| compound | space group | method | lowest plasma frequency [eV] |
|---|---|---|---|
| Zn2TiRh4Ga | Pmmn, no. 59 | ML-r2SCAN | 3.62 |
| SrZrNi2B2C2 | P4mm, no. 99 | ML-r2SCAN | 1.96 |
| CuNi3Sn2S8 | P2/m, no. 10 | ML-r2SCAN | 1.19 |
| CrFeMn2 | P4/mmm | ML-r2SCAN | 3.34 |
| GaIr2O6 | P-421m, no. 113 | ML-r2SCAN | 1.01 |
| NbZnPt | Amm2, no. 38 | ML-r2SCAN | 3.07 |
| FePdPtAg | P4mm | ML-r2SCAN | 5.56 |
| TiV3B2Rh3Au3 | R-3m, no. 166 | ML-r2SCAN | 2.13 |
| Rh2V3Al2 | C2/m, no. 12 | ML-r2SCAN | 1.56 |
| Zr5Zn2Ag | I4/mcm, no. 140 | ML-r2SCAN | 1.79 |
| Ca2La2Zn6Ga | Pm, no. 6 | ML-r2SCAN | 2.13 |
| MnNi2Al2 | C2/m, no. 12 | ML-r2SCAN | 3.53 |
| Nb2VRh | Ama2, no. 40 | ML-r2SCAN | 3.43 |
| Au8IrGe2 | C2/m, no. 12 | ML-r2SCAN | 3.92 |
| Sc3Zn3Al | Imm2, no. 44 | ML-r2SCAN | 2.55 |
| Mg4PdAgCo2 | R-3m, no. 166 | ML-r2SCAN | 4.61 |
| SmAgSb | P-62m | ML-r2SCAN | 1.40 |
| La2ZnSiAs2Au4 | P-4m2, no. 115 | ML-r2SCAN | 2.29 |
| ErNiAl2 | Cmcm, no. 63 | ML-r2SCAN | 3.08 |
| GaAu | Cmme | ML-r2SCAN | 6.05 |
| Mn8In2Bi | P-1, no. 2 | ML-r2SCAN | 1.76 |
| TaAgGaAl | Pmmm, no. 47 | ML-r2SCAN | 4.73 |
| V12AuSi3 | Pmmm, no. 47 | ML-r2SCAN | 1.88 |
| La3Pt8Rh | P4/nmm, no. 129 | ML-r2SCAN | 2.56 |